Properties predicted by machine learning for real and hypothetical materials (not simulated directly):

When Ti on Nb's site in Ba3MgNb2O9 (P-3m1) (in the growth that favours it most) is calculated with ML-r2SCAN with HSE06 band edges (remark: further charges may be stable), the defect formation energy at mid-gap is -0.66 eV.